Formula; Theory; Remark; Electron barrier [eV]
α-Ga2O3 (0001)–HfMo2 interface; ML-r2SCAN with HSE06 band edges; this method failed a lab check; 0.2
SiGe (100)–LaS interface; ML-r2SCAN with HSE06 band edges; this method failed a lab check; 0.8
Si (111)–IrSn2 interface, with interfacial Zn; ML-r2SCAN with HSE06 band edges; this method failed a lab check; 0.7
AlGaN2 (000-1)–HfW2 interface; ML-r2SCAN with HSE06 band edges; this method failed a lab check; 1.1